{"compound": "melt-quenched amorphous Se-Ga-Si-Te (9 at.% Ga, 7 at.% Si and 7 at.% Te, balance Se)", "method": "an ML model of a learned potential", "mass density [g/cm³]": 4.16}
{"compound": "melt-quenched amorphous Se-Ge-Te (28 at.% Ge and 26 at.% Te, balance Se)", "method": "an ML model of a learned potential", "mass density [g/cm³]": 4.46}